Mg₃HfO₂(BO₃)₂ (space group P2₁/c, monoclinic)
functional: ML-r2SCAN+rVV10
hole mass: 5.1 m_e

Ga2NS4 (space group P4/nnc)
functional: ML-DFT (r2SCAN)
hole mass: 1.91 m_e

Ca₄Sc₆O₁₃ (space group I4̄3m, cubic)
functional: an ML model of a calculation of effective masses (r2SCAN on HSE06's structure, without spin-orbit coupling)
mean hole mass: 4.9 mₑ

NaBS4O14 (space group P21/c)
functional: ML-DFT (r2SCAN)
hole mass: 24.2 m_e

Li2TlMnCl8 (space group P-1)
functional: ML-r2SCAN+U+rVV10
hole mass: 3.5 m_e

Sb₂₅MnO₄₀ (space group P23, cubic)
functional: ML-r2SCAN+U
hole mass: 12.3 m_e

Mg₃MnBr₈ (space group R3̄m, rhombohedral)
functional: ML-r2SCAN+U+rVV10
hole mass: 2.10 m_e

SrC₂O₂N₂ (space group R3c, rhombohedral)
functional: ML-DFT (r2SCAN)
hole mass: 6.4 m_e